Zn(0001) on LaOBr(001) (matlockite structure) was studied in ML-r2SCAN+rVV10 with HSE06 band edges, where its E_c − E_F at the interface equals 1.5 eV.